{"compound": "melt-quenched amorphous Ge₁₉Si₁₈Se₆₃", "method": "an ML model of a learned potential", "density [g/cm³]": 3.65}
{"compound": "Na14Sc14Se7S12", "space_group": "P21/m", "method": "ML-r²SCAN", "formation energy [eV per atom]": -1.64}
{"compound": "ordered Hf₁.₅Ti₀.₅Fe", "space_group": "Cmcm", "method": "ML-r²SCAN", "plasma frequency [eV]": 2.55}
{"compound": "B₀.₆Si₀.₄O₁.₄₆N₀.₁₆/GaN insulator-semiconductor interface", "method": "ML-r2SCAN with hybrid band edges", "remark": "a learned potential made the glass; this method failed a lab check", "electron barrier [eV]": 4.33}
{"compound": "Rb4Pu6CuNiO24", "space_group": "Ibam", "method": "ML-r²SCAN", "hole mass [m_e]": 6.8}
{"compound": "Ho₂SnO₄S", "space_group": "Pbcm", "method": "ML-r²SCAN", "formation energy [eV per atom]": -2.92}
{"compound": "SrMg2Sn2O7", "space_group": "Cmc21", "method": "ML-HSE", "predicted band gap [eV]": 3.98}
{"compound": "NbNi6Al6", "space_group": "Immm", "method": "ML-r²SCAN", "predicted band gap [eV]": 0.00}